Rough figures, taken from calculations and perturbed at random.

Approximate HSE06 + spin-orbit coupling | an InxAl1−xP (x = 0.3125)/In0.5Al0.0625Ga0.4375P heterostructure on GaP0.625Sb0.375(001) | VBM of In0.3125Al0.6875P relative to In0.5Al0.0625Ga0.4375P | about -0.39 eV
Modelling an InxGa1−xSb (x = 0.1875)/In0.9375Ga0.0625As0.9375Sb0.0625 heterostructure on GaSb(001) with approximate HSE06 + spin-orbit coupling, one finds that the VBM of In0.1875Ga0.8125Sb relative to In0.9375Ga0.0625As0.9375Sb0.0625 is 0.30 eV.
Approximate HSE06 + spin-orbit coupling | an AlSb/InxGa1−xSb (x = 0.375) heterostructure on Al0.3125Ga0.6875Sb(001) | VBM of AlSb relative to In0.375Ga0.625Sb | about -0.73 eV
Approximate dielectric-dependent hybrid + spin-orbit coupling | a SrxCa1−xHfO3 (x = 0.5)/LaScxIn1−xO3 (x = 0.5) heterostructure on Sr0.5Ca0.5HfO3(001) | VBM of Sr0.5Ca0.5HfO3 relative to LaSc0.5In0.5O3 | -0.76 eV
Density functional theory with approximate HSE06 + spin-orbit coupling puts the VBM of In0.4375Al0.5625P relative to Ge for an InxAl1−xP (x = 0.4375)/Ge heterostructure on Ge(110) at -1.33 eV.
Q: What is the approximate dielectric-dependent hybrid + spin-orbit coupling VBM of β-In0.25Ga1.75O3 relative to β-Al0.25Ga1.75O3 for a β-(InxGa1−x)2O3 (x = 0.125)/β-(AlxGa1−x)2O3 (x = 0.125) heterostructure on β-In0.25Ga1.75O3(−201) (remark: this method failed a lab check: barrier for holes)? A: about 0.1 eV.
This section concerns a GaAs/AlAs1−xSbx (x = 0.375) heterostructure on GaP0.625Sb0.375(001), whose VBM of GaAs relative to AlAs0.625Sb0.375 in approximate HSE06 + spin-orbit coupling is about 0.05 eV.
Estimated VBM of AlAs0.75Sb0.25 relative to AlAs0.375Sb0.625 for an AlAs1−xSbx (x = 0.25)/AlAs1−xSbx (x = 0.625) heterostructure on InP(001) (approximate HSE06 + spin-orbit coupling): about -0.34 eV.
Q: What is the approximate HSE06 + spin-orbit coupling VBM of GaAs relative to In0.25Al0.75As0.5P0.5 for a GaAs/In0.25Al0.75As0.5P0.5 heterostructure on GaAs(001)? A: about 0.8 eV.
As for a GaAs1−xSbx (x = 0.5)/In0.3125Al0.6875As0.8125Sb0.1875 heterostructure on InP(001), the VBM of GaAs0.5Sb0.5 relative to In0.3125Al0.6875As0.8125Sb0.1875 with approximate HSE06 + spin-orbit coupling comes out at about 0.16 eV.
The VBM of Hg0.125Mg0.875Se relative to ZnSe0.25Te0.75 that approximate HSE06 + spin-orbit coupling assigns to a HgxMg1−xSe (x = 0.125)/ZnSe1−xTex (x = 0.75) heterostructure on MgS0.0625Se0.9375(001) is about -1.36 eV.
The approximate HSE06 + spin-orbit coupling value of the VBM of In0.1875Ga0.8125N relative to Al0.75Ga0.25N for an InxGa1−xN (x = 0.1875)/AlxGa1−xN (x = 0.75) heterostructure on GaN(0001) (remark: this method failed a lab check: barrier for holes) is 0.78 eV.
In approximate HSE06 + spin-orbit coupling, the VBM of AlAs0.5Sb0.5 relative to AlAs0.3125Sb0.6875 associated with an AlAs1−xSbx (x = 0.5)/AlAs1−xSbx (x = 0.6875) heterostructure on InP(001) is -0.37 eV.
